Machine-learning estimates, not calculations

At the surrogate DFT-HSE06 level, C on Hf's site next to interstitial Ni in monoclinic HfO2 (space group P21/c) shows a complex binding energy (C$_\text{Hf}^{0}$ + Ni$_\text{i}^{2+}$ ⇌ (C$_\text{Hf}$-Ni$_\text{i}$)$^{2+}$, positive means attraction) of 1.86 eV.